{"compound": "AlxGa1−xAs (x = 0.375)/In0.5Al0.3125Ga0.1875P heterojunction grown on GaAs(001)", "method": "ML-HSE06 with spin–orbit coupling", "remark": "this method failed a lab check", "hole barrier from the first layer into the second [eV]": 0.45}
{"compound": "RhNb4Se4", "space_group": "I4/m, tetragonal", "system": "(110) slab", "method": "ML-PBEsol", "work function [eV]": 3.83}
{"compound": "Hg2InNbO6", "space_group": "R-3, rhombohedral", "method": "ML-HSEsol", "predicted band gap [eV]": 2.58}
{"compound": "Cd2RhF8", "space_group": "P-1, triclinic", "method": "ML-HSE06", "predicted band gap [eV]": 2.32}
{"compound": "Rh2GaTa", "space_group": "P21/c, monoclinic", "system": "neutral vacant Ga site, Ga-rich", "method": "ML-r²SCAN", "defect formation energy [eV]": 2.67}
{"compound": "CuBSe2", "space_group": "I-42d, tetragonal", "system": "Ni on the Se site", "method": "ML-r2SCAN with HSE06 band edges", "remark": "further charges may be stable", "transition level above valence band (0/-1) [eV]": 0.95}
{"compound": "crystalline Nb3Ru gate electrode on amorphous ZrO2", "method": "ML-r²SCAN", "remark": "a learned potential made the glass; this method failed a lab check", "effective work function [eV]": 3.80}
{"compound": "Sc6BTe5", "space_group": "C2/m, monoclinic", "method": "ML-r²SCAN", "shear modulus [GPa]": 42.0}
{"compound": "HfCaB3", "space_group": "Cmcm", "system": "(021) surface", "method": "ML-r²SCAN", "work function [eV]": 3.11}
{"compound": "4H-SiC–amorphous TmSmO3 interface", "method": "ML-r2SCAN with hybrid band edges", "remark": "a learned potential made the glass; this method failed a lab check; 4f levels left out", "electron barrier [eV]": -0.16}
{"compound": "glassy Si0.96Ba0.04O1.96", "method": "ML-r2SCAN+rVV10", "remark": "a learned potential made the glass", "formation energy [eV/atom]": -3.00}
{"compound": "amorphous Y80W20 oxide", "method": "ML-r²SCAN", "remark": "a learned potential made the glass", "static dielectric constant": 18.2}